Estimates for ideal, clean interfaces

rhombohedral CuAlO<sub>2</sub>(01-12) covered by ZrAl<sub>3</sub>(001)
functional: surrogate r2SCAN+rVV10
remark: this method failed a lab check: work of separation
work of separation (WoS): 1.72 J/m^2

Fm-3m Au(100) on Fm-3m K2S(110)
functional: surrogate r2SCAN+rVV10
remark: this method failed a lab check: work of separation
work of separation (WoS): 0.83 J/m^2

TiN(100) covered by HoHg(100)
functional: surrogate r2SCAN+rVV10
work of separation (WoS): 2.2 J/m^2

IrO<sub>2</sub>(101) covered by Ir(111)
functional: surrogate r2SCAN+rVV10
remark: this method has passed no lab check, and failed one on pairs that react
interfacial cleavage energy: 2.78 J/m^2